Machine-learning estimates, not calculations

Compound  Case  Theory  Result
AlN  Pt hopping between interstitial positions, charge state +2  ML-predicted hybrid DFT (HSE06)  migration barrier 1.72 eV
zircon-type ZrSiO4  Bi hopping between interstitial positions, charge state +3  ML-predicted DFT (r2SCAN)  migration barrier 0.71 eV
low quartz (SiO2)  C incorporated on the O sublattice paired with P incorporated on the O sublattice (CO–PO)  estimated hybrid DFT (HSE06)  E_bind (Fermi energy at the valence band edge, positive means attraction) 0.59 eV
zircon-type HfSiO4  Cd incorporated on the Si sublattice paired with Zn incorporated on the Hf sublattice (CdSi–ZnHf)  estimated hybrid DFT (HSE06)  E_bind ((Cd_Si-Zn_Hf)′′ formed from Cd_Si′ + Zn_Hf′, positive means attraction) 0.92 eV